LaAgGa (#12), neutral Ag-site vacancy (V_Ag), Ag-rich | ML-DFT (r2SCAN) | formation energy: 0.98 eV
Sr3ZnSiO6 (#167), neutral O-site vacancy (V_O), O-rich | ML-DFT (r2SCAN) | formation energy: 5.75 eV
Mo3InN (#221), neutral N-site vacancy (V_N), N-rich | ML-DFT (r2SCAN) | formation energy: 1.51 eV
MgTiMnPdO6 (#62), neutral O-site vacancy (V_O), O-rich | ML-DFT (r2SCAN) | formation energy: 2.12 eV
ScMnCu4Al2 (P4/mmm), neutral Al vacancy, Al-rich | ML-DFT (r2SCAN) | formation energy: 2.27 eV
HfTa3Ge2N9 (#166), neutral N-site vacancy (V_N), N-rich | ML-DFT (r2SCAN) | formation energy: 0.78 eV
ScGa3As4 (Cm), neutral Sc vacancy, Sc-rich | ML-DFT (r2SCAN) | formation energy: 4.69 eV
TlBiTe2 (R-3m), neutral Te vacancy, Te-rich | ML-DFT (r2SCAN) | formation energy: 1.92 eV
Am2NiTiO6 (#14), neutral Am-site vacancy (V_Am), Am-rich | ML-r²SCAN+U | formation energy: 6.77 eV
Tl(HCO2)2·2H2O (#14), neutral O-site vacancy (V_O), O-rich | ML-r²SCAN+U | formation energy: 2.95 eV
Zr2WZn (#123), neutral W-site vacancy (V_W), W-rich | ML-DFT (r2SCAN) | formation energy: 1.50 eV
Ag2HgGeTe3S (Cm), neutral Ag vacancy, Ag-rich | ML-r²SCAN+rVV10 | formation energy: 0.24 eV
Ni49Te7As16Pd7Se (#156), neutral As-site vacancy (V_As), As-rich | ML-DFT (r2SCAN) | formation energy: 2.39 eV
Cu4CoTe4 (#215), neutral Cu-site vacancy (V_Cu), Cu-rich | ML-DFT (r2SCAN) | formation energy: 0.15 eV
Cu7Sn21Se18S14 (#12), neutral Se-site vacancy (V_Se), Se-rich | ML-DFT (r2SCAN) | formation energy: 1.14 eV
LiYTiO4 (#91), neutral O-site vacancy (V_O), O-rich | ML-DFT (r2SCAN) | formation energy: 6.23 eV
TlSr2TaO6 (#14), neutral O-site vacancy (V_O), O-rich | ML-DFT (PBEsol) | formation energy: 2.76 eV
ZnAl4P4S (#156), neutral S-site vacancy (V_S), S-rich | ML-DFT (r2SCAN) | formation energy: 4.09 eV
BaCu3S4 (Pm-3n), neutral Cu vacancy, Cu-rich | ML-r²SCAN+rVV10 | formation energy: 1.19 eV
P2Si4O13 (P1), neutral O vacancy, O-rich | ML-DFT (r2SCAN) | formation energy: 3.69 eV
Cd2Ti3O8 (P63mc), neutral O vacancy, O-rich | ML-DFT (r2SCAN) | formation energy: 4.10 eV
Ca8Ag5Pd5 (#55), neutral Ca-site vacancy (V_Ca), Ca-rich | ML-DFT (r2SCAN) | formation energy: 1.95 eV
Ge3Se4 (#5), neutral Se-site vacancy (V_Se), Se-rich | ML-r²SCAN+rVV10 | formation energy: 1.35 eV
SrNb2Ir2 (#139), neutral Nb-site vacancy (V_Nb), Nb-rich | ML-DFT (r2SCAN) | formation energy: 2.35 eV
AgMg2BiSe4 (#31), neutral Ag-site vacancy (V_Ag), Ag-rich | ML-r²SCAN+rVV10 | formation energy: 1.13 eV
La3Mg2Au3Tl (Amm2), neutral Au vacancy, Au-rich | ML-DFT (r2SCAN) | formation energy: 1.98 eV
SrZr3N4 (P2/c), neutral N vacancy, N-rich | ML-DFT (r2SCAN) | formation energy: 3.71 eV
Er3BeN (#62), neutral N-site vacancy (V_N), N-rich | ML-DFT (r2SCAN) | formation energy: 4.39 eV
Ba4SrBi3O12 (#12), neutral O-site vacancy (V_O), O-rich | ML-DFT (r2SCAN) | formation energy: 1.37 eV
V2SiC (#194), neutral Si-site vacancy (v_Si), Si-rich | ML-DFT (r2SCAN) | formation energy: 1.27 eV
Cs2GeSe3 (#14), neutral Se-site vacancy (V_Se), Se-rich | ML-r²SCAN+rVV10 | formation energy: 1.44 eV
La4Ga3O10 (#139), neutral O-site vacancy (V_O), O-rich | ML-DFT (r2SCAN) | formation energy: 4.49 eV